trigonal CuCrO2 (space group P3) | ML-r2SCAN and PBEsol+U | optical permittivity ε_opt 9
monoclinic PaSbO5 (space group C2/c) | ML-HSE06 | static dielectric constant 16
amorphous Fe75B21Zr4 | ML-r2SCAN (remark: a learned potential made the glass; the modulus is about 15% above a fully relaxed glass's) | Young's modulus 170 GPa
Cu3Sn (001)/AlInAs2 (001) [zincblende (100)] stack | ML-r2SCAN+rVV10 (remark: this method failed a lab check) | W_sep 1.0 J m-2
GaAs1−xPx (x = 0.6875)/In0.0625Al0.3125Ga0.625P (substrate: Al0.1875Ga0.8125As(001)) | ML-HSE06 + spin-orbit coupling (remark: this method failed a lab check) | valence band offset ΔE_v (positive if lower in In0.0625Al0.3125Ga0.625P) 0.3 eV
triclinic Ti3Mn5O4(YO3)4 (space group P1) | ML-r2SCAN+U | electron band mass 6 m_0
trigonal LiCdScF6 (space group P-31c), (2-1-14) face | ML-r2SCAN | surface energy per unit area 0.6 J m-2
orthorhombic Ag17GaAl18Te36 (space group Amm2) | ML-HSE06 | estimated band gap 1.3 eV
amorphous SiO2-Bi2O3-MgO (molar ratio 88.3:6.4:5.3) | ML-r2SCAN with HSE06's shift (remark: a learned potential made the glass; this method failed a lab check) | estimated E_g (Tauc) 5.2 eV
tetragonal ordered ZnSn0.5Si0.5P2 (space group I-4), point defect Va_{P} | ML-DD-RSH-CAM (remark: further charges may be stable) | transition level ε(0/-) measured from the VBM 1.3 eV
rhombohedral Na6InI3Cl4 (space group R3c), (11-20) face | ML-r2SCAN+rVV10 | ionization potential 5.3 eV
monoclinic Sc2ReSi2 (space group C2/m), point defect Va_{Re} (q = 0), at the Re-rich extreme | ML-r2SCAN | defect formation enthalpy ΔH_f 2.3 eV
monoclinic C3K3VSe2S2 (space group P2_1/c) | ML-r2SCAN+rVV10 | electron band mass 8 m_0
CoTa in contact with a-HfO2, interfacial oxygen 7 nm⁻² | ML-r2SCAN (remark: a learned potential made the glass; this method failed a lab check) | EWF 4.3 eV
hexagonal Sc5Pt2Pd3PbSn2Bi2 (space group P6_3mc) | ML-HSE06 | estimated band gap 0.0 eV
LiF (100)/BaTe2 (101) stack | ML-r2SCAN+rVV10 (remark: this method failed a lab check) | W_sep 0.3 J m-2
Mo3Nb2Ge4 (space group P21/c) | ML-r2SCAN | modulus of rigidity 82 GPa
interface between ScIn3 and SiGe (110) | ML-r2SCAN with HSE06 band edges (remark: this method failed a lab check) | n-type Schottky barrier height 0.6 eV
amorphous SiO2/HfO2 with a mixed-oxide dipole layer (75% Nd, 25% Ta) | ML-r2SCAN (remark: a learned potential made the glass; this method failed a lab check; the HfO2 is largely crystalline) | ΔV_th -0.43 V
ML MoSe2 supported on Hf (0001) | ML-r2SCAN+rVV10 | rigid work of separation 2.1 J m-2
orthorhombic ordered SrCaZn0.5Hg0.5AsP (space group Cmc2_1), strontium hopping between interstitial positions, ion charge: 2, path: the easiest | ML-HSE06 on a learned potential's paths | migration barrier E_m 0.7 eV
Si/In0.0625Ga0.9375P on Al0.25Ga0.75P(001) | ML-HSE06 + spin-orbit coupling (remark: this method failed a lab check) | conduction band offset ΔE_c (positive if lower in Si) 0.6 eV
cubic (NH4)2TiCl6 (space group Fm-3m), (1 1 0) face | ML-RPBE | DFT-RPBE adsorption energy E_ads of N 2.7 eV
CdS1−xSex (x = 0.4375)/AlAs1−xSbx (x = 0.25) (substrate: GaSb(110)) | ML-HSE06 + spin-orbit coupling (remark: this method failed a lab check) | valence band offset ΔE_v (positive if lower in AlAs0.75Sb0.25) -1.2 eV
amorphous Se78P22 | ML-r2SCAN with HSE06's shift (remark: a learned potential made the glass; this method failed a lab check) | estimated E_g (Tauc) 1.6 eV
Sr$_{2}$Sn (space group No. 62), Nd incorporated on the Sn sublattice | ML-HSE06 (remark: further charges may be stable; 4f levels left out) | transition level ε(+/0) measured from the VBM 0.3 eV
trigonal VAlMo2O8 (space group P-3m1) | ML-r2SCAN+U | electron band mass 10 m_0
monoclinic Cu2HgSiSe2S2 (space group C2), (0 1 0) face | ML-r2SCAN | ionization potential 5.4 eV
Ba4SnS5 (space group I4), (130) surface | ML-r2SCAN | surface energy per unit area 0.3 J m-2
orthorhombic Ba3Hf3GeW4CO24 (space group Cmmm) | ML-HSE06 | estimated band gap 3.2 eV
amorphous Hf67Ga33 oxide | ML-r2SCAN+rVV10 (remark: a learned potential made the glass) | mass density ρ_m 8.2 g/cm3
Ni2B on 3C-SiC(001) | ML-r2SCAN with HSE06 band edges (remark: this method failed a lab check) | n-type Schottky barrier height 0.6 eV